Surrogate-model predictions

| Compound | Method | Remark | Interface separation energy [J/m2] |
|---|---|---|---|
| cubic MgAu(111)/Cu3Au-type VIr$_{3}$(111) interface | ML-predicted r²SCAN+rVV10 | - | 2.94 |
| rhombohedral Ni$_{3}$S$_{2}$(10-11)/rhombohedral CuAlO$_{2}$(01-12) interface | ML-predicted r²SCAN+rVV10 | this method failed a lab check: work of separation | 0.85 |